Machine-learning estimates, not calculations

surrogate r²SCAN+rVV10 predicts that Hf(10-11) on Ta2N(11-2-1) has a work of separation of 5.3 J m⁻².

surrogate r²SCAN+rVV10 predicts that I41/amd In2S3(001) on I41/amd TiO2(112) has a work of separation of 0.7 J m⁻².

surrogate r²SCAN+rVV10 predicts that V3Ge(111) on NiSi2(111) has a work of separation of 4.1 J m⁻².

surrogate r²SCAN+rVV10 predicts that R32 Ni3S2(01-12) on Fdd2 Sr3As4(010) (remark: this method failed a lab check: work of separation) has a work of separation of 1.7 J m⁻².

surrogate r²SCAN+rVV10 predicts that Ag(100) on CaAgAs(10-10) (remark: this method failed a lab check: work of separation) has a work of separation of 1.7 J m⁻².

surrogate r²SCAN+rVV10 predicts that TbTe(100) on Cu3Al(001) has a work of separation of 1.4 J m⁻².

surrogate r²SCAN+rVV10 gives Ag(100) on CoSn2(100) a work of separation of 1.6 J m⁻².

surrogate r²SCAN+rVV10 gives I41/amd Sn(110) on P4/mmm PdHg(110) a work of separation of 1.7 J m⁻².

surrogate r²SCAN+rVV10 gives DyH2(111) on Sn(100) a work of separation of 1.4 J m⁻².

surrogate r²SCAN+rVV10 gives AuZn(110) on SrHg(110) a work of separation of 1.9 J m⁻².

surrogate r²SCAN+rVV10 predicts that MnIr(112) on CuAl(001) has a work of separation of 3.7 J m⁻².

surrogate r²SCAN+rVV10 predicts that YCu5(0001) on CoSi2(111) has a work of separation of 3.2 J m⁻².

surrogate r²SCAN+rVV10 gives LaMg(110) on PbZrO3(001) (remark: this method failed a lab check: work of separation) a work of separation of 1.6 J m⁻².

surrogate r²SCAN+rVV10 predicts that BeTe(110) on CaP(10-10) has a work of separation of 0.9 J m⁻².

surrogate r²SCAN+rVV10 predicts that CuRhO2(10-14) on BaSnO3(100) has a work of separation of 0.9 J m⁻².

surrogate r²SCAN+rVV10 gives Im-3m Fe(110) on I4/mmm Na2HgO2(001) (remark: this method failed a lab check: work of separation) a work of separation of 0.5 J m⁻².